Machine-learning estimates, not calculations

Within surrogate HSE06 hybrid DFT, Nb on Hf's site next to Nb on Hf's site in monoclinic HfO2 (P21/c) is found to have an Eb (isolated defects minus complex) for (Nb(Hf)-Nb(Hf))[+1] from Nb(Hf)[0] + Nb(Hf)[+1] of 0.11 eV.